Task: estimate the ML-r2SCAN+rVV10 result for monolayer WSi2N4 on Td-WTe2.
Answer: unrelaxed work of separation 0.27 J/m²